{"compound": "GaP (001)–Ga interface", "method": "ML-r2SCAN with HSE06 band edges", "remark": "this method failed a lab check", "hole barrier [eV]": 0.96}
{"compound": "Mg3ZnO4", "space_group": "P-43m", "method": "ML-r2SCAN with spin–orbit coupling", "r2SCAN gap with the coupling [eV]": 3.23}
{"compound": "Y2CoGa10", "space_group": "No. 139", "method": "ML-DFT-r2SCAN", "interband ε2 (0.75 eV)": 45.7}
{"compound": "Be2P2S6", "space_group": "No. 12", "method": "ML-r2SCAN and r2SCAN+rVV10", "highest polar longitudinal frequency [cm-1]": 678}
{"compound": "ScTa4SiBN10", "space_group": "No. 146", "method": "ML-r2SCAN shifted to the HSE06 gap", "refractive index at 589 nm (across c)": 3.12}
{"compound": "AgGd5Nb4O18", "space_group": "Cm", "method": "ML-r2SCAN shifted to the HSE06 gap", "efficiency of an ideal solar cell 0.5 μm thick by direct absorption [%]": 0.1}
{"compound": "Fr2RbYF6", "space_group": "No. 1", "method": "ML-r2SCAN shifted to the HSE06 gap", "onset of direct absorption at 10 per μm [eV]": 8.96}
{"compound": "RbNaCo2As2", "space_group": "P1", "method": "ML-r2SCAN+rVV10", "highest phonon frequency [cm-1]": 297}
{"compound": "CuZn2AlS4", "space_group": "No. 121", "system": "300 K", "method": "ML-DFT-r2SCAN", "median lifetime (heat carriers) [ps]": 79}
{"compound": "BiThPd2As2O2", "space_group": "No. 99", "method": "ML-DFT-r2SCAN", "volume [Å³ per atom]": 18.2}
{"compound": "Cs2PtC2 (10-10)/InP (100), coincidence cell 4", "method": "ML-r2SCAN+rVV10 with HSE06 band edges", "conduction offset (film less substrate) [eV]": 1.14}
{"compound": "Cs2PdSe2", "space_group": "No. 71", "method": "ML-r2SCAN+rVV10", "gap slope with pressure [meV/GPa]": 11}